Estimates from a network trained on simulations for possibly hypothetical materials (not simulated directly):

Crystal & Symmetry & Theory & Static k value \\
\hline
SrThO$_3$ & Pnma & ML-hybrid DFT (HSE06) & 27.8 \\
KBe$_2$(BO$_3$)F$_2$ & R32 & ML-DFT (r2SCAN) & 4.75 \\
Sr$_2$Sc$_2$Te$_5$ & P$\bar{3}$m1 & ML-r²SCAN and r²SCAN+rVV10 & 15.6 \\
K10Cd4O9 & P1 & ML-r²SCAN+U, with HSE06's ε∞ & 9.4 \\